Estimated by a model fitted to DFT

We ran ML-hybrid DFT (HSE06) on a nearest-neighbor S(O)–Beᵢ pair in quartz (silica) [P3₂21] and found that its binding energy for E_F at the CBM (energy released on pairing) is 0.35 eV.
We ran ML-estimated hybrid DFT (HSE06) on a nearest-neighbor Ga(Mo)–Coᵢ pair in 2H-molybdenum disulphide [P6₃/mmc] (remark: shallow levels aren't counted) and found that its charge-state transition level (−/2−) under the CBM is 0.74 eV.
When Se on O's site next to Ta on Be's site in wurtzite BeO [P63mc] is calculated with ML-hybrid DFT (HSE06), the binding energy for (Se(O)-Ta(Be))⁺ formed from Se(O)⁰ + Ta(Be)⁺ (energy released on pairing) is 1.02 eV.
When P on Hf's site next to interstitial Na in monoclinic HfO2 [P21/c] is calculated with ML-predicted hybrid DFT (HSE06), the binding energy for (P(Hf)-Naᵢ)²⁻ formed from P(Hf)³⁻ + Naᵢ⁺ (energy released on pairing) is 1.79 eV.
We ran ML-predicted DFT (r2SCAN) on the selenium–vacancy pair moving on the oxygen sublattice in θ-aluminum oxide [C2/m] (q=0) and found that its migration barrier is 4.37 eV.
When a nearest-neighbor Li(Ga)–N(Ga) pair in wurtzite gallium nitride [P6₃mc] is calculated with surrogate hybrid DFT (HSE06), the binding energy for neutral defects (energy released on pairing) is 3.44 eV.
We ran ML-hybrid DFT (HSE06) on As on Al's site next to B on Al's site in wurtzite AlN [P63mc] and found that its binding energy for E_F at the VBM (energy released on pairing) is -0.23 eV.
When a vacancy of Ga next to interstitial N in beta-Ga2O3 [C2/m] is calculated with ML-predicted hybrid DFT (HSE06), the binding energy for E_F at the CBM (energy released on pairing) is -0.31 eV.
When C on N's site next to La on B's site in BN [F-43m] is calculated with estimated hybrid DFT (HSE06) (remark: shallow levels aren't counted), the charge-state transition level (0/−) referenced to the VBM is 2.52 eV.
When a nearest-neighbor Hf(B)–In(B) pair in cubic boron arsenide [F-43m] is calculated with estimated hybrid DFT (HSE06), the binding energy for neutral defects (energy released on pairing) is -0.07 eV.
We ran ML-predicted hybrid DFT (HSE06) on Ba on Zr's site next to Re on Zr's site in HfZrO4 [Pc] (an ordered alloy) (remark: shallow levels aren't counted) and found that its charge-state transition level (3+/+) referenced to the VBM is 1 eV.
We ran surrogate hybrid DFT (HSE06) on a nearest-neighbor S(O)–Te(O) pair in monoclinic zirconium dioxide [P2₁/c] (remark: shallow levels aren't counted) and found that its charge-state transition level (6+/4+) referenced to the VBM is 1.14 eV.
We ran surrogate hybrid DFT (HSE06) on a nearest-neighbor C(Si)–Zn(Ge) pair in zinc-blende SiGe (ordered alloy phase) and found that its binding energy for (C(Si)-Zn(Ge))²⁻ formed from C(Si)⁰ + Zn(Ge)²⁻ (energy released on pairing) is 0.3 eV.
When a nearest-neighbor Cl(Ge)–Si(Ge) pair in diamond-cubic germanium is calculated with ML-hybrid DFT (HSE06) (remark: shallow levels aren't counted), the charge-state transition level (+/0) under the CBM is 0.21 eV.
When interstitial cobalt diffusion in 3C-silicon carbide [F-43m] (q=0) is calculated with ML-DFT (r2SCAN), the migration barrier is 1.92 eV.
When interstitial zirconium diffusion in diamond-cubic silicon [Fd-3m] (q=+1) is calculated with ML-estimated DFT (r2SCAN), the migration barrier is 2.3 eV.
We ran ML-hybrid DFT (HSE06) on a nearest-neighbor Cᵢ–Naᵢ pair in cubic carbon (C) [Fd-3m] and found that its binding energy for (Cᵢ-Naᵢ)⁻ formed from Cᵢ²⁻ + Naᵢ⁺ (energy released on pairing) is 4.98 eV.
We ran ML-estimated hybrid DFT (HSE06) on a nearest-neighbor In(Ge)–Ti(Ge) pair in rutile germania and found that its binding energy for (In(Ge)-Ti(Ge))⁻ formed from In(Ge)⁻ + Ti(Ge)⁰ (energy released on pairing) is 0.06 eV.
We ran surrogate hybrid DFT (HSE06) on Pt migration by the interstitial mechanism in MgO [Fm-3m] (rock-salt, charge +2) and found that its migration barrier is 1.25 eV.
We ran ML-estimated hybrid DFT (HSE06) on a nearest-neighbor O(As)–Ti(In) pair in CuAu-I ordered InGaAs₂ [P-4m2] (ordered alloy phase) and found that its binding energy for (O(As)-Ti(In))²⁺ formed from O(As)⁺ + Ti(In)⁺ (energy released on pairing) is -0.21 eV.
We ran ML-estimated hybrid DFT (HSE06) on substitutional titanium on the tin site paired with the vanadium interstitial in tetragonal rutile tin dioxide and found that its binding energy for neutral defects (energy released on pairing) is 0.44 eV.
We ran surrogate hybrid DFT (HSE06) on a nearest-neighbor Lu(Ga)–Ti(Ga) pair in zinc-blende gallium phosphide [F-43m] (remark: shallow levels aren't counted) and found that its charge-state transition level (+/0) referenced to the VBM is 1.02 eV.
When a nearest-neighbor Cd(In)–Zn(In) pair in bixbyite indium(III) oxide is calculated with surrogate hybrid DFT (HSE06) (remark: shallow levels aren't counted), the charge-state transition level (0/−) referenced to the VBM is 1.37 eV.
We ran ML-predicted hybrid DFT (HSE06) on a nearest-neighbor Fe(Si)–Ti(Si) pair in sinoite (disilicon dinitride oxide) (remark: shallow levels aren't counted) and found that its charge-state transition level (−/2−) referenced to the VBM is 4.54 eV.